GdNb14Ni2Sn3Pt (No. 8)
functional: ML-r2SCAN meta-GGA
plasma frequency: 2.50 eV

FeCuB5C5 (No. 147)
functional: ML-r2SCAN meta-GGA
plasma frequency: 2.29 eV

Ti2MnCoNi2Ga2 (P-4m2)
functional: ML-r2SCAN meta-GGA
plasma frequency: 2.92 eV

Sc3Au8Sn (R3m)
functional: ML-r2SCAN meta-GGA
plasma frequency: 2.76 eV

YZr12Tl3Co (No. 156)
functional: ML-r2SCAN meta-GGA
plasma frequency: 2.00 eV

Zr2AlN (No. 160)
functional: ML-r2SCAN meta-GGA
plasma frequency: 4.06 eV

Cr5Sn2Te2 (No. 64)
functional: ML-r2SCAN meta-GGA
plasma frequency: 1.46 eV

Cu14TiSi (No. 123)
functional: ML-r2SCAN meta-GGA
plasma frequency: 4.46 eV

Sr2Ni5Zn12 (No. 166)
functional: ML-r2SCAN meta-GGA
plasma frequency: 3.65 eV

CuPd3Sb6 (R3)
functional: ML-r2SCAN meta-GGA
plasma frequency: 3.85 eV

ordered Ta0.5Nb0.5Te2 (No. 139)
functional: ML-r2SCAN meta-GGA
plasma frequency: 2.99 eV

Zr2Ir4GaSi3 (No. 115)
functional: ML-r2SCAN meta-GGA
plasma frequency: 3.73 eV

Mg12Ti3Zn20In10 (No. 187)
functional: ML-r2SCAN meta-GGA
plasma frequency: 3.19 eV

BaBe3Cu (No. 11)
functional: ML-r2SCAN meta-GGA
plasma frequency: 3.32 eV

La2HgInTe5 (Cmc21)
functional: ML-r²SCAN+rVV10
plasma frequency: 1.76 eV

La2Sc3Ir2 (No. 12)
functional: ML-r2SCAN meta-GGA
plasma frequency: 2.50 eV

Hf4FeCo3 (I4/mmm)
functional: ML-r2SCAN meta-GGA
plasma frequency: 4.06 eV

TiAuIn (P-6m2)
functional: ML-r²SCAN, from the Fermi surface
mean plasma frequency: 1.91 eV

PrNiIn4 (Cmcm)
functional: ML-r2SCAN meta-GGA
plasma frequency: 4.09 eV

Hf4Sn2SeBi (P-6m2)
functional: ML-r2SCAN meta-GGA
plasma frequency: 3.27 eV

ordered Sr0.75Ca0.25Fe (No. 123)
functional: ML-r2SCAN meta-GGA
plasma frequency: 2.30 eV

B3GeS (Pnma)
functional: ML-r2SCAN meta-GGA
plasma energy in r2SCAN: 3.40 eV

Ca2Pd2P (Immm)
functional: ML-r2SCAN meta-GGA
plasma frequency: 3.78 eV

CaNiSi2 (Cmcm)
functional: ML-r2SCAN meta-GGA
plasma frequency: 5.02 eV